In₉Ga₃Te₂S₂₄ in R3̄, rhombohedral | ML-DFT-r2SCAN | electron polaron mass: 0.68 m_e
Co3Ni7Ir15Pt6 in P-4m2 | ML-DFT-r2SCAN | colour CIELAB (L*): 88.3
LaNi₂ (111) on K₂O (111), fit 2 | ML-r2SCAN+rVV10 with HSE06 band edges (remark: this method failed a lab check) | hole barrier: 2.48 eV
Ba₂Mn(CO₃)₂ in R3̄m, rhombohedral | ML-DFT-r2SCAN | vibrational free energy (100 K): 82.6 meV/atom
Ba₈Sb₅Br in I4̄, tetragonal | ML-r2SCAN+rVV10 | predicted least direct gap with spin-orbit coupling: 1.09 eV
Sr₄AgO₅ in I4/m, tetragonal | ML-DFT-r2SCAN | volume: 16.2 Å³ per atom
C16H17NO6 in P-1 | ML-r2SCAN+rVV10 shifted to the HSE06 gap | birefringence at long wavelengths: 0.38
Ti₂Ru₅Ge in Pbam, orthorhombic | ML-DFT-r2SCAN | permittivity at 633 nm (ε1): 14.9